Zn5Co5Ag7F3 (P2/c) by ML-r²SCAN => magnetic moment per atom 0.001 Bohr magnetons per atom
TcBiSi (I4mm) by ML-r2SCAN+rVV10 => magnetic moment per atom 0.000 Bohr magnetons per atom